Estimated by a model fitted to DFT

m-ZrO2, Cd on Zr's site next to Mn on Zr's site by ML-predicted HSE06 -> stabilization energy of the pair in Cd_Zr(0) + Mn_Zr(0) → Cd_Zr–Mn_Zr(0) 0.7 eV
HfO2 [Pca21], single Mg atom replacing Hf with the Co interstitial as its nearest neighbour by ML-HSE06 -> binding energy (positive if they attract) (between neutral defects) 6.51 eV
InGaZnO4 [P2/m], single Fe interstitial paired with Br at a site normally held by O at nearest-neighbour distance, an ordered alloy by ML-estimated HSE06 -> binding energy with the Fermi level at the conduction band's bottom 0.16 eV
diamond cubic Si [Fd-3m], nearest-neighbour pair of one Ni atom in an interstitial position and P at a site normally held by Si by estimated HSE06 -> binding energy (positive if they attract) (between neutral defects) -0.07 eV
wurtzite GaN [P63mc], first-neighbour pair formed by an extra Co atom between lattice sites and substitutional Mg on the Ga site by ML-predicted HSE06 -> binding energy (positive if they attract) (Mg_Ga(-1) + Co_i(+1) → Mg_Ga–Co_i(0)) 0.77 eV
2H-WS2, Ba at a W site next to Sn at a W site by ML-estimated HSE06 -> binding energy (positive if they attract) (between neutral defects) 0.93 eV
Si2N2O [Cmc21], Cl_i interstitial beside substitutional Se on the O sublattice by estimated HSE06 -> binding energy of the pair in charge state +2 0.23 eV
α-quartz SiO2 [P3221], one Be atom in an interstitial position and the C-on-O substitution side by side by estimated HSE06 -> reaction energy gain for C_O(-2) + Be_i(0) → C_O–Be_i(-2) 1.14 eV
3C-SiC, Al-on-Si substitution and the Be_Si substitutional defect on neighbouring sites by surrogate HSE06 -> binding energy, neutral complex from neutral partners 0.19 eV
β-Si3N4, Be_Si substitutional defect as a nearest neighbour of substitutional Be on the Si site by estimated HSE06 -> binding energy (Fermi level at mid-gap) -2.05 eV
HfSiO4 [I41/amd], Ge_Hf substitutional defect adjacent to Na occupying one Hf site by surrogate HSE06 -> binding energy (positive if they attract) (Ge_Hf(0) + Na_Hf(-3) → Ge_Hf–Na_Hf(-3)) 0.32 eV
zinc-blende AlAs [F-43m], nearest-neighbour pair of Na at an interstitial site and a single H interstitial by estimated HSE06 -> binding energy (positive if they attract) (H_i(-1) + Na_i(+1) → H_i–Na_i(0)) 0.74 eV
diamond-cubic Ge [Fd-3m], substitutional gallium on the germanium sublattice next to a Zn_Ge substitution by ML-estimated HSE06 -> fixed-charge binding energy for Ga_Ge(-1) + Zn_Ge(-2) + h⁺ → Ga_Ge–Zn_Ge(-2) -0.38 eV
θ-Al2O3, Y on Al's site next to a vacancy of Al by estimated HSE06 -> binding energy when E_F lies at mid-gap 0.45 eV
C [Fd-3m], single K interstitial in the first coordination shell of one Na atom in an interstitial position by estimated HSE06 -> binding energy for all-neutral constituents 0.62 eV
monoclinic Ga2O3, nearest-neighbour pair of the Ni interstitial and one Al atom in place of a host Ga atom by ML-HSE06 -> neutral binding energy 0.05 eV
bulk 2H-MoS2, Hf on Mo's site next to a vacancy of Mo by surrogate HSE06 -> association energy for Hf_Mo(0) + v_Mo(0) → Hf_Mo–v_Mo(0) 1.09 eV
anatase (TiO2), Fe on the Ti site paired with substitutional Ta on the Ti sublattice by ML-estimated HSE06 -> binding energy of the complex formed via Fe_Ti(-2) + Ta_Ti(+1) → Fe_Ti–Ta_Ti(-1) 0.24 eV
zinc-blende GaAs, complex of Cu replacing a Ga atom and a Sr atom occupying a Ga site by surrogate HSE06 -> binding energy with pair and constituents neutral 0.55 eV
Hf0.5Zr0.5O2 in hafnia's polar orthorhombic form, with Hf and Zr in alternate (001) planes, first-neighbour pair formed by an interstitial F atom and one P atom in place of a host Hf atom by ML-predicted HSE06 -> binding energy of the complex formed via P_Hf(-1) + F_i(-1) → P_Hf–F_i(-2) 0.49 eV
wurtzite AlN [P63mc], N occupying one Al site immediately neighbouring the Ni_Al substitutional defect by ML-HSE06 -> energy lowering upon pairing, N_Al(+2) + Ni_Al(0) → N_Al–Ni_Al(+2) 0.5 eV
tetragonal rutile SnO2, Li substituting for Sn beside F at an O site by ML-HSE06 -> complex binding energy, F_O(+1) + Li_Sn(0) → F_O–Li_Sn(+1) 1.12 eV
wurtzite ZnO, one Ga atom in place of a host O atom paired with a single In atom replacing Zn at nearest-neighbour distance by estimated HSE06 -> binding energy of the +2 complex -0.3 eV
bixbyite Sc2O3, Cu at an interstitial site paired with N on the O sublattice at nearest-neighbour distance by ML-predicted HSE06 -> binding energy (positive if they attract) (N_O(+2) + Cu_i(+2) → N_O–Cu_i(+4)) -0.75 eV
InP, vanadium interstitial complexed with a titanium-on-indium substitution by ML-HSE -> binding energy (> 0 is attractive) for (Ti_In-vanadium_i)³⁺ formed from Ti_In⁺ + vanadium_i²⁺ -0.24 eV
zircon, ZrSiO4, substitutional As on the O sublattice next to the Si vacancy by ML-estimated HSE06 -> energy gain upon As_O(0) + v_Si(-1) → As_O–v_Si(-1) 5.85 eV
zinc-blende GaP, Nb replacing a Ga atom next to Si in place of one Ga atom by ML-predicted HSE06 -> pair binding energy at total charge +1 0.13 eV